Surrogate-model predictions

Within ML-predicted r²SCAN+rVV10, Pm-3m BaMoO3(110) on Pbam Ca2SnO4(010) (remark: this method failed a lab check: work of separation) is found to have a work of separation of 2.12 J/m².

ThNi$_2$ (0001)/niobium (111) was studied in ML-predicted r²SCAN+rVV10, where its work of separation equals 4.23 J/m².